# Neural-network predictions

Sn3TiMg5O13 (C2, #5), Ti vacancy diffusion, ion charge: 2, path: the easiest by ML-r2SCAN on a learned potential's paths → activation energy for migration 2.38 eV
FeBa4S5 (I4, #79), S vacancy diffusion, ion charge: -2, path: the easiest by ML-HSE06 on a learned potential's paths → activation energy for migration 1.18 eV
AlMgNa2F7 weberite, F_{i} diffusion, ion charge: 2, path: the easiest by ML-r2SCAN on a learned potential's paths → activation energy for migration 0.11 eV
Hf4MgN5 (I4/m, #87), N vacancy diffusion, path: the easiest by ML-r2SCAN on a learned potential's paths → activation energy for migration 3.26 eV
Rh4GaLiO8 (F-43m, #216), O vacancy diffusion, ion charge: -2, path: the easiest by ML-r2SCAN on a learned potential's paths → activation energy for migration 1.63 eV
NH4H2PO2 (Cmme, #67), O vacancy diffusion, ion charge: -2, path: the easiest by ML-r2SCAN on a learned potential's paths → activation energy for migration 0.92 eV
Ba8SiTi7O24 (I4mm, #107), Ba vacancy diffusion, ion charge: 2, path: the easiest by ML-r2SCAN on a learned potential's paths → activation energy for migration 4.27 eV
Mo5Si3 (pentamolybdenum trisilicide) (I4/mcm, #140), Mo vacancy diffusion, path: the easiest by ML-r2SCAN on a learned potential's paths → activation energy for migration 1.98 eV